Surrogate-model predictions

1. PbZrO3(001) (Pbam) deposited on CuAlO2(01-12) (R-3m): ML-estimated r2SCAN+rVV10 work of separation 1.8 J m-2
2. Ir(001)/Hf-terminated SrHfO3(010) stack: ML-estimated r2SCAN+rVV10 (remark: this method failed a lab check: a work of adhesion's change between two substrates) work of separation 1.8 J m-2
3. Mo2GaC(0001) (P6_3/mmc) deposited on TaSb2(001) (C2/m): ML-estimated r2SCAN+rVV10 work of separation 4.4 J m-2
4. R32 Ni3Se2(01-12) on Pmmm KAuO2(011): ML-estimated r2SCAN+rVV10 (remark: this method failed a lab check: work of separation) work of separation 0.3 J m-2
5. Ta6S(001) (C2/c) deposited on PtCoO2(0001) (R-3m): ML-estimated r2SCAN+rVV10 work of separation 7.3 J m-2
6. Ru5Si3(100) (Pbam) deposited on IrO2(100) (P4_2/mnm): ML-estimated r2SCAN+rVV10 work of separation 3.4 J m-2
7. CoAl(110) (Pm-3m) deposited on Ag2F(10-10) (P-3m1): ML-estimated r2SCAN+rVV10 work of separation 2.2 J m-2
8. Ba3SnO(100) (Pm-3m) deposited on Nb3Sn(110) (Pm-3n): ML-estimated r2SCAN+rVV10 work of separation 2.1 J m-2
9. NbP(001) (I4_1md) deposited on LiZnP(110) (F-43m): ML-estimated r2SCAN+rVV10 (remark: this method failed a lab check: work of separation) work of separation 2.4 J m-2
10. Ta2B(101) (I4/mcm) deposited on TiN(100) (Fm-3m): ML-estimated r2SCAN+rVV10 work of separation 3.5 J m-2
11. Fd-3m HfW2(110) on F-43m GaSb(110): ML-estimated r2SCAN+rVV10 (remark: this method failed a lab check: work of separation) work of separation 3 J m-2
12. Fm-3m CoSi2(110) on P63/mmc Tc(10-10): ML-estimated r2SCAN+rVV10 work of separation 4.6 J m-2
13. Re(0001)/MoO3(100) stack: ML-estimated r2SCAN+rVV10 (remark: this method failed a lab check: a work of adhesion's change between two substrates) work of separation 1.3 J m-2
14. R-3m KErTe2(10-11) on P-3m1 ZrSe2(0001): ML-estimated r2SCAN+rVV10 work of separation 0.2 J m-2
15. P-3m1 NiTe2(0001) on Im-3m Ta(100): ML-estimated r2SCAN+rVV10 work of separation 2.9 J m-2
16. Cmcm Zr3AlN(001) on Immm Li2PdO2(011): ML-estimated r2SCAN+rVV10 (remark: this method failed a lab check: work of separation) work of separation 1.9 J m-2